# Output of a DFT surrogate for known or invented materials

Calculations on amorphous Be0.5Ta0.5O1.5N0.17 on InGaAs2 with ML-r2SCAN with hybrid band edges (remark: a learned potential made the glass; this method failed a lab check) yield a ΔE$_{c}$ (Be$_{0.5}$Ta$_{0.5}$O$_{1.5}$N$_{0.17}$ minus InGaAs$_{2}$) of 2.16 eV.
Calculations on amorphous Al0.6Ta0.4O1.9 on Si3Ge with ML-r2SCAN with hybrid band edges (remark: a learned potential made the glass; this method failed a lab check) yield a ΔE$_{c}$ (Al$_{0.6}$Ta$_{0.4}$O$_{1.9}$ minus Si$_{3}$Ge) of 1.30 eV.
With ML-r2SCAN with hybrid band edges, we obtain for a-Ta$_{0.8}$Zr$_{0.2}$O$_{2.4}$ deposited on Si (remark: a learned potential made the glass; this method failed a lab check) a ΔE$_{c}$ (Ta$_{0.8}$Zr$_{0.2}$O$_{2.4}$ minus Si) of 0.70 eV.
Calculations on a-Hf$_{0.9}$Lu$_{0.1}$O$_{1.95}$ deposited on GaAs with ML-r2SCAN with hybrid band edges (remark: a learned potential made the glass; this method failed a lab check) yield a ΔE$_{c}$ (Hf$_{0.9}$Lu$_{0.1}$O$_{1.95}$ minus GaAs) of 2.09 eV.
With ML-r2SCAN with hybrid band edges, we obtain for a-Tm$_{2}$O$_{3}$ deposited on InAs (remark: a learned potential made the glass; this method failed a lab check; 4f levels left out) a ΔE$_{c}$ (Tm$_{2}$O$_{3}$ minus InAs) of 3.14 eV.
Calculations on a-Nd$_{0.6}$Al$_{0.4}$O$_{1.29}$N$_{0.14}$ deposited on 1L WSe$_{2}$ with ML-r2SCAN with hybrid band edges (remark: a learned potential made the glass; this method failed a lab check; 4f levels left out) yield a ΔE$_{c}$ (Nd$_{0.6}$Al$_{0.4}$O$_{1.29}$N$_{0.14}$ minus WSe$_{2}$) of 2.54 eV.
With ML-r2SCAN with hybrid band edges, we obtain for a-Mg$_{0.7}$Ta$_{0.3}$O$_{1.45}$ deposited on 4H-SiC (remark: a learned potential made the glass; this method failed a lab check) a ΔE$_{c}$ (Mg$_{0.7}$Ta$_{0.3}$O$_{1.45}$ minus 4H-SiC) of 0.51 eV.
Calculations on a-Al$_{0.8}$Si$_{0.2}$N$_{1.07}$ deposited on 1L WS$_{2}$ with ML-r2SCAN with hybrid band edges (remark: a learned potential made the glass; this method failed a lab check) yield a ΔE$_{c}$ (Al$_{0.8}$Si$_{0.2}$N$_{1.07}$ minus WS$_{2}$) of 1.18 eV.
With ML-r2SCAN with hybrid band edges, we obtain for a-Er$_{0.7}$Zn$_{0.3}$O$_{1.35}$ deposited on GaN (remark: a learned potential made the glass; this method failed a lab check; 4f levels left out) a ΔE$_{c}$ (Er$_{0.7}$Zn$_{0.3}$O$_{1.35}$ minus GaN) of 0.77 eV.
With ML-r2SCAN with hybrid band edges, we obtain for a-Nd$_{2}$Si$_{2}$O$_{7}$ deposited on GaN (remark: a learned potential made the glass; this method failed a lab check; 4f levels left out) a ΔE$_{c}$ (Nd$_{2}$Si$_{2}$O$_{7}$ minus GaN) of 2.67 eV.
With ML-r2SCAN with hybrid band edges, we obtain for amorphous Ti0.9P0.1O2.05 on monolayer MoS2 (remark: a learned potential made the glass; this method failed a lab check) a ΔE$_{c}$ (Ti$_{0.9}$P$_{0.1}$O$_{2.05}$ minus MoS$_{2}$) of 0.52 eV.
Calculations on a-Ho$_{0.6}$Al$_{0.4}$O$_{1.5}$ deposited on 4H-SiC with ML-r2SCAN with hybrid band edges (remark: a learned potential made the glass; this method failed a lab check; 4f levels left out) yield a ΔE$_{c}$ (Ho$_{0.6}$Al$_{0.4}$O$_{1.5}$ minus 4H-SiC) of 0.52 eV.
Calculations on amorphous Tb0.8Zn0.2O1.4 on 4H-SiC with ML-r2SCAN with hybrid band edges (remark: a learned potential made the glass; this method failed a lab check; 4f levels left out) yield a ΔE$_{c}$ (Tb$_{0.8}$Zn$_{0.2}$O$_{1.4}$ minus 4H-SiC) of -0.47 eV.
Calculations on a-Hf$_{0.8}$P$_{0.2}$O$_{2.1}$ deposited on Si with ML-r2SCAN with hybrid band edges (remark: a learned potential made the glass; this method failed a lab check) yield a ΔE$_{c}$ (Hf$_{0.8}$P$_{0.2}$O$_{2.1}$ minus Si) of 1.87 eV.
Calculations on a-Sc$_{0.7}$In$_{0.3}$O$_{1.5}$ deposited on 4H-SiC with ML-r2SCAN with hybrid band edges (remark: a learned potential made the glass; this method failed a lab check) yield a ΔE$_{c}$ (Sc$_{0.7}$In$_{0.3}$O$_{1.5}$ minus 4H-SiC) of -0.57 eV.
With ML-r2SCAN with hybrid band edges, we obtain for a-Sr$_{0.6}$Ge$_{0.4}$O$_{1.02}$N$_{0.25}$ deposited on 4H-SiC (remark: a learned potential made the glass; this method failed a lab check) a ΔE$_{c}$ (Sr$_{0.6}$Ge$_{0.4}$O$_{1.02}$N$_{0.25}$ minus 4H-SiC) of -0.27 eV.
With ML-r2SCAN with hybrid band edges, we obtain for amorphous Si0.8Ta0.2O1.8N0.2 on Si (remark: a learned potential made the glass; this method failed a lab check) a ΔE$_{c}$ (Si$_{0.8}$Ta$_{0.2}$O$_{1.8}$N$_{0.2}$ minus Si) of 1.73 eV.
Calculations on a-Y$_{0.7}$Mg$_{0.3}$O$_{1.35}$ deposited on 1L WSe$_{2}$ with ML-r2SCAN with hybrid band edges (remark: a learned potential made the glass; this method failed a lab check) yield a ΔE$_{c}$ (Y$_{0.7}$Mg$_{0.3}$O$_{1.35}$ minus WSe$_{2}$) of 2.69 eV.
With ML-r2SCAN with hybrid band edges, we obtain for a-Ca$_{2}$Nd$_{2}$O$_{5}$ deposited on GaN (remark: a learned potential made the glass; this method failed a lab check; 4f levels left out) a ΔE$_{c}$ (Ca$_{2}$Nd$_{2}$O$_{5}$ minus GaN) of 1.23 eV.
With ML-r2SCAN with hybrid band edges, we obtain for a-Ta$_{0.6}$P$_{0.4}$O$_{2.5}$ deposited on 1L WS$_{2}$ (remark: a learned potential made the glass; this method failed a lab check) a ΔE$_{c}$ (Ta$_{0.6}$P$_{0.4}$O$_{2.5}$ minus WS$_{2}$) of 0.58 eV.
With ML-r2SCAN with hybrid band edges, we obtain for amorphous In0.6Si0.4O1.7 on monolayer WSe2 (remark: a learned potential made the glass; this method failed a lab check) a ΔE$_{c}$ (In$_{0.6}$Si$_{0.4}$O$_{1.7}$ minus WSe$_{2}$) of -0.73 eV.
With ML-r2SCAN with hybrid band edges, we obtain for amorphous GaMgO3 on monolayer MoS2 (remark: a learned potential made the glass; this method failed a lab check) a ΔE$_{c}$ (GaMgO$_{3}$ minus MoS$_{2}$) of 1.58 eV.
With ML-r2SCAN with hybrid band edges, we obtain for a-La$_{0.6}$Sc$_{0.4}$O$_{1.5}$ deposited on Ge (remark: a learned potential made the glass; this method failed a lab check) a ΔE$_{c}$ (La$_{0.6}$Sc$_{0.4}$O$_{1.5}$ minus Ge) of 2.80 eV.
With ML-r2SCAN with hybrid band edges, we obtain for a-TiO$_{2}$ deposited on 3C-SiC (remark: a learned potential made the glass; this method failed a lab check) a ΔE$_{c}$ (TiO$_{2}$ minus 3C-SiC) of 0.71 eV.
Calculations on a-Pr$_{0.9}$Hf$_{0.1}$O$_{1.55}$ deposited on 1L WSe$_{2}$ with ML-r2SCAN with hybrid band edges (remark: a learned potential made the glass; this method failed a lab check; 4f levels left out) yield a ΔE$_{c}$ (Pr$_{0.9}$Hf$_{0.1}$O$_{1.55}$ minus WSe$_{2}$) of 2.89 eV.
With ML-r2SCAN with hybrid band edges, we obtain for a-W$_{2}$B$_{2}$O$_{9}$ deposited on 1L WS$_{2}$ (remark: a learned potential made the glass; this method failed a lab check) a ΔE$_{c}$ (W$_{2}$B$_{2}$O$_{9}$ minus WS$_{2}$) of 0.23 eV.
Calculations on a-Al$_{0.5}$La$_{0.5}$O$_{1.29}$N$_{0.14}$ deposited on InGaP$_{2}$ with ML-r2SCAN with hybrid band edges (remark: a learned potential made the glass; this method failed a lab check) yield a ΔE$_{c}$ (Al$_{0.5}$La$_{0.5}$O$_{1.29}$N$_{0.14}$ minus InGaP$_{2}$) of 1.96 eV.
With ML-r2SCAN with hybrid band edges, we obtain for a-Hf$_{0.6}$Ta$_{0.4}$O$_{1.34}$N$_{0.57}$ deposited on GaN (remark: a learned potential made the glass; this method failed a lab check) a ΔE$_{c}$ (Hf$_{0.6}$Ta$_{0.4}$O$_{1.34}$N$_{0.57}$ minus GaN) of 0.77 eV.
With ML-r2SCAN with hybrid band edges, we obtain for a-Ti$_{0.7}$Ge$_{0.3}$O$_{2}$ deposited on GaN (remark: a learned potential made the glass; this method failed a lab check) a ΔE$_{c}$ (Ti$_{0.7}$Ge$_{0.3}$O$_{2}$ minus GaN) of 1.05 eV.
With ML-r2SCAN with hybrid band edges, we obtain for a-Sc$_{0.6}$Nb$_{0.4}$O$_{1.9}$ deposited on GaN (remark: a learned potential made the glass; this method failed a lab check) a ΔE$_{c}$ (Sc$_{0.6}$Nb$_{0.4}$O$_{1.9}$ minus GaN) of 1.19 eV.
With ML-r2SCAN with hybrid band edges, we obtain for amorphous Sn0.9Si0.1O2 on monolayer WSe2 (remark: a learned potential made the glass; this method failed a lab check) a ΔE$_{c}$ (Sn$_{0.9}$Si$_{0.1}$O$_{2}$ minus WSe$_{2}$) of -1.85 eV.
With ML-r2SCAN with hybrid band edges, we obtain for a-Al$_{0.5}$Si$_{0.5}$O$_{0.39}$N$_{0.91}$ deposited on 1L WSe$_{2}$ (remark: a learned potential made the glass; this method failed a lab check) a ΔE$_{c}$ (Al$_{0.5}$Si$_{0.5}$O$_{0.39}$N$_{0.91}$ minus WSe$_{2}$) of 1.25 eV.